# ML estimates for materials that may not exist (not first-principles results)

1. tetragonal pentavanadium trisilicide, (411) slab: ML-DFT-r2SCAN surface energy per unit area 2.67 J/m2
2. orthorhombic Al₂CuRh (space group #67), (110) slab: ML-r²SCAN+rVV10 workfunction 4.78 eV
3. orthorhombic Cu₃AsS₄(010) on top of tetragonal BaTe₃(101): ML-r²SCAN+rVV10 with HSE06 band edges valence band offset ΔEv (positive if lower in BaTe₃) 0.09 eV
4. P63/mmc Tc(0001) on I4mm Pb2ZrTiO6(100) [perovskite (110)]: ML-r²SCAN+rVV10 with HSE06 band edges (remark: this method failed a lab check) Schottky barrier to the conduction band 0.87 eV
5. TiN(001) on Ti-ended PbTiO3(100) (tetragonal perovskite structure): ML-r²SCAN+rVV10 (remark: this method failed a lab check) work of separation W_sep 1.94 J/m2
6. monoclinic MnPS₃(001) with a cubic YPt₂(110) overlayer: ML-r²SCAN+rVV10 with HSE06 band edges (remark: this method failed a lab check) Schottky barrier to the conduction band 0.87 eV
7. amorphous Si22.4W5.4Zr3.8O68.5: ML-r²SCAN+rVV10 (remark: a learned potential made the glass) mass density ρm 3.26 g/cc
8. triclinic Cd₂Mg₄TeSe₄S (space group #1), (21̄4) slab: ML-DFT-r2SCAN surface energy per unit area 0.44 J/m2